Formula & Symmetry & Case & Functional & Remark & Result \\
\hline
c-BN (001) with a La₅Si₃ overlayer & - & - & ML-r²SCAN & - & interface energy per unit area 2.95 J m⁻² \\
β-AlGaO₃/β-Al₀.₂₅In₀.₂₅Ga₁.₅O₃ interface, strained to β-Ga₂O₃ (001) & - & - & an ML model of a dielectric-dependent hybrid+SOC & this method failed a lab check & valence band offset ΔE_v (positive if lower in β-Al₀.₂₅In₀.₂₅Ga₁.₅O₃) -0.12 eV \\
natisite-type GeLi₂O₅Ti & - & - & ML-r²SCAN & - & r2SCAN-calculated ε_inf 3.52 \\
AuLu₃O₆ (1-10) surface & P-1 & - & ML-r²SCAN & - & surface energy per unit area 1.03 J m⁻² \\
La₃Rh₂ & R-3 & neutral vacancy on the Rh sublattice, Rh-rich conditions & ML-r²SCAN & - & E_f 1.79 eV \\
amorphous Al₀.₄₈Ba₀.₂₂Si₀.₁₇Ca₀.₁₃Ox & - & - & ML-r2SCAN+rVV10 & a learned potential made the glass & elastic modulus 73 GPa \\
AsOSbSr₄ & I4mm & - & ML-r²SCAN & without LO-TO splitting & ω_max(Γ) 325 cm⁻¹ \\
CoCu₂ (10-12) surface & P6₃/mmc & - & ML-r²SCAN & - & electron work function 4.61 eV \\
Y3RhO6 & R-3 & O vacancy, in the growth that favours it most & ML-r2SCAN with HSE06 band edges & further charges may be stable & E_form (E_F at midgap) 3.00 eV \\
C₄H₈Cl₂CoO₂ & C2/c & - & ML-r²SCAN & - & electron effective mass m* 37 m0 \\
Ni₅PuSi₃ (113) surface & Cmcm & - & an ML model of the study of adsorption in HSE06+D4 (starting from r2SCAN's structures) & - & HSE06+D4 adsorption energy of hydrogen -0.96 eV \\
amorphous Bi37Te38Se25 & - & - & ML-r2SCAN+rVV10 & a learned potential made the glass & material density 6.49 g cm⁻³ \\
amorphous SiO₂–HfO₂ dielectric stack incorporating an interlayer of phosphorus oxide & - & - & ML-r²SCAN & a learned potential made the glass; this method failed a lab check; the HfO2 is largely crystalline & threshold-voltage change (ΔV_TH) -0.478 V \\
Mg₂Ni₈Rb₃S₁₉Tl₃Zr₃ & P-1 & T = 300 K & ML-r2SCAN+rVV10 & - & lattice thermal conductivity κ_l in the absence of isotopic disorder 0.72 W/mK \\
SrF₂ (110) (Fm-3m) on a P₂O₅ (100) (Pnma) substrate & - & - & ML-r2SCAN+rVV10 with HSE06 band edges & - & valence band offset ΔE_v (positive if lower in P₂O₅) 2.49 eV \\
Pd (100)–1L arsenene interface & - & - & ML-r2SCAN+rVV10 & - & unrelaxed W_sep 2.19 J m⁻² \\